Estimated by a model fitted to DFT

crystal	functional	remark	work of separation [J/m²]
Ca(001) on a RhSi(110) substrate	ML-predicted r2SCAN+rVV10	this method has passed no lab check, and failed one on pairs that react	2.34
tetragonal NbTe$_{4}$(110)/cubic NiAl(110)	ML-predicted r2SCAN+rVV10	-	0.94
Fd-3m YPt2(100) on F-43m CuCl(100)	ML-predicted r2SCAN+rVV10	this method failed a lab check: work of separation	2.73
hexagonal WC(11$\bar{2}$0)/orthorhombic Ag$_{2}$SO$_{4}$(001)	ML-predicted r2SCAN+rVV10	this method failed a lab check: work of separation	2.22
tetragonal Hf$_{2}$Ge(211)/bcc Cr(110)	ML-predicted r2SCAN+rVV10	-	3.37
L21 Co$_{2}$MnGe(100)/face-centered cubic Rh(100)	ML-predicted r2SCAN+rVV10	-	5.1
tetragonal CuAl$_{2}$(110)/rhombohedral TlBiS$_{2}$(0001)	ML-predicted r2SCAN+rVV10	this method failed a lab check: work of separation	0.5
Fm-3m TaC(100) on I4/mmm TiH2(112)	ML-predicted r2SCAN+rVV10	-	2.15
CsCl-type HoMg(110)/orthorhombic Zr$_{2}$Se(100)	ML-predicted r2SCAN+rVV10	-	1.78
trigonal MgI$_{2}$(0001)/wurtzite-stannite Cu$_{2}$MgSiS$_{4}$(010)	ML-predicted r2SCAN+rVV10	-	0.21
Ti(0001) on a PdSi(111) substrate	ML-predicted r2SCAN+rVV10	this method has passed no lab check, and failed one on pairs that react	4.06
face-centered cubic Au(100)/face-centered cubic Ni(111)	ML-predicted r2SCAN+rVV10	-	3.32
I41/amd YSi2(001) on C2/m TiO(20-1)	ML-predicted r2SCAN+rVV10	-	2.31
A15 Nb$_{3}$Te(111)/rhombohedral Bi$_{2}$Te$_{2}$Se(0001)	ML-predicted r2SCAN+rVV10	this method failed a lab check: work of separation	2.02
cubic CsCl(110)/2H delafossite AgAlO$_{2}$(10$\bar{1}$0)	ML-predicted r2SCAN+rVV10	-	0.44
tetragonal BaCu$_{2}$O$_{2}$(001)/orthorhombic SrZrO$_{3}$(010)	ML-predicted r2SCAN+rVV10	-	2.41
tetragonal AgAuF$_{4}$(110)/tetragonal MgSiAs$_{2}$(110)	ML-predicted r2SCAN+rVV10	-	1.13
rhombohedral RbLaO$_{2}$(10$\bar{1}$4)/orthorhombic HfGeTe$_{4}$(010)	ML-predicted r2SCAN+rVV10	-	0.36
Pd(001) on a rutile-structured GeO$_{2}$(101) substrate	ML-predicted r2SCAN+rVV10	this method failed a lab check: a work of adhesion's change between two substrates	1.56
Pnma ZrGe(010) on Fm-3m Fe3Si(111)	ML-predicted r2SCAN+rVV10	-	3.64
Ca(111) on a polar orthorhombic hafnia-structured ZrO$_{2}$(110) substrate	ML-predicted r2SCAN+rVV10	this method failed a lab check: a work of adhesion's change between two substrates	1.65
cubic V$_{3}$Sb(110)/rhombohedral BiFeO$_{3}$(11$\bar{2}$0)	ML-predicted r2SCAN+rVV10	this method failed a lab check: work of separation	4.51
C2/m NbAs2(001) on P42/mnm IrO2(110)	ML-predicted r2SCAN+rVV10	-	3.62
Ir(001) on Ti5Si3(10−10) (Mn5Si3 structure)	ML-predicted r2SCAN+rVV10	this method has passed no lab check, and failed one on pairs that react	5.72